Within ML-DFT-r2SCAN, a neutral vacancy on the Ge sublattice (V_{Ge}) in HfGeO4 (space group I41/amd) (Ge-rich conditions) is found to have a defect formation energy of 10.4 eV.

Within ML-DFT-r2SCAN, Cu2NbO4F (space group P4/nmm) is found to have an energy of formation of -1.8 eV/atom.

Within ML-DFT-r2SCAN, CaCo2Si2 (space group I4/mmm) is found to have a predicted band gap of 0.0 eV.

C3V(100) surface (space group Pm-3n) was studied in ML-RPBE, where its adsorption energy of OH by RPBE equals -0.3 eV.

Within ML-r2SCAN+rVV10 with HSE06 band edges, Gd2BiO2(101) [I4/mmm]/GeTe(111) [Fm-3m] (remark: this method failed a lab check; 4f levels left out) is found to have an electron barrier of 0.2 eV.

Within ML-r2SCAN+rVV10, the Rh(001)/OsB2(210) (ruthenium diboride structure) interface (remark: this method failed a lab check) is found to have a work of separation of 4.4 J/m².

Within ML-DFT-HSE06, N on S's site in SiS2 (space group Pca21) (remark: further charges may be stable) is found to have a transition level above valence band (0/-1) of 1.1 eV.

Within ML-r2SCAN+U+rVV10, CoSb2F8·6H2O (space group P21/c) is found to have a hole mass of 20 m_e.

Within ML-r2SCAN+rVV10, 1L-arsenene contacted by Ru(10-10) is found to have a unrelaxed work of separation of 3.6 J/m².

1L-SnSe contacted by Ir(100) was studied in ML-r2SCAN+rVV10 with HSE06 band edges (remark: this method failed a lab check), where its electron barrier equals 0.6 eV.

a-Si0.66Ge0.27Al0.07O1.965 was studied in ML-r2SCAN+rVV10 (remark: a learned potential made the glass), where its Young's modulus equals 62 GPa.

Within ML-DFT-HSE06, a-Ga6Sb62Se5Te27 (remark: a learned potential made the glass) is found to have a predicted gap without tail states of 1.2 eV.